A fitted model's guesses (not calculations)

Within ML-r2SCAN with HSE06 band edges, GaSb(001) with a Pd5B2 overlayer (remark: this method failed a lab check) is found to have an electron barrier of 0.41 eV.

Within ML-r2SCAN, a neutral N vacancy in Ag3 N1 O3 S1 (space group R3c, No. 161) (N-rich conditions) is found to have a formation energy of 0.74 eV.

Within ML-HSE06 with spin–orbit coupling, the In0.125Ga0.875As0.6875Sb0.3125/Ga0.75In0.25As interface (substrate: AlAs0.875P0.125(001)) (remark: this method failed a lab check) is found to have an electron barrier from the first layer into the second of -0.22 eV.

Na3ScS3 (space group P213) was studied in ML-DD-r2SCANH with spin-orbit coupling, where its predicted band gap equals 4.74 eV.

Within ML-r2SCAN with HSE06 band edges, AlGaN2(0001) with a ScPd2Ga overlayer (remark: this method failed a lab check) is found to have an electron barrier of 1.84 eV.

Ba1 Mg3 Pt4 (space group P4/mmm, No. 123) was studied in ML-r2SCAN, where its predicted band gap equals 0.00 eV.

Within ML-r2SCAN, Cd2 Na3 O6 Ta1 (space group C2/m, No. 12) is found to have an electronic permittivity by r2SCAN of 3.73.

Within ML-r2SCAN+rVV10, ordered GeSe1.5S0.5 (space group I4_1/acd, No. 142) is found to have a hole mass of 1.94 m_e.

Ag2BeGeTe4 (space group I-4) was studied in ML-r2SCAN+rVV10, where its hole mass equals 0.40 m_e.

Hf1 K2 O3 (space group Cmcm, No. 63) was studied in ML-r2SCAN+U, where its shear modulus equals 27.0 GPa.

Al1 N3 Sr3 (space group P6_3/m, No. 176) was studied in ML-r2SCAN+rVV10, where its shear modulus equals 37.2 GPa.

Within ML-r2SCAN+rVV10, a neutral Se vacancy in TeSe (space group Fm-3m) (Se-rich) is found to have a formation energy of 0.03 eV.

Within ML-r2SCAN, Co15 Fe5 Ir39 Mn8 (space group P3, No. 143) is found to have a shear modulus of 137 GPa.

Cl3 Rb1 Sn1(110) surface (space group Pnma, No. 62) was studied in ML-r2SCAN+rVV10, where its surface energy equals 0.22 J/m².

Within ML-r2SCAN with HSE06's shift, amorphous zirconium hafnium yttrium barium oxide (Y/(Zr+Hf+Y+Ba) = 0.22, Hf/(Zr+Hf+Y+Ba) = 0.21, Ba/(Zr+Hf+Y+Ba) = 0.21) (remark: a learned potential made the glass; this method failed a lab check) is found to have a predicted Tauc gap of 5.29 eV.

Within ML-r2SCAN, Ba2 Ir3 Mg6 Ru6 Sr4 (space group P-3m1, No. 164) is found to have a plasma frequency of 2.56 eV.